Sc2Al2Pd in Cmmm
functional: ML-r2SCAN meta-GGA
ωp: 4.2 eV

bcc tungsten, dilute Ti impurity
functional: ML-r2SCAN meta-GGA
enthalpy of dissolution of the solute from its elemental form: -0.7 eV

Mg2HgCdS4 in I-4, No. 82, neutral Mg monovacancy (V_Mg), Mg-rich
functional: ML-r2SCAN meta-GGA
energy of formation: 5.8 eV

Pt3Tc gate on amorphous hafnium silicate
functional: ML-r2SCAN meta-GGA
remark: a learned potential made the glass; this method failed a lab check
effective work function: 5.2 eV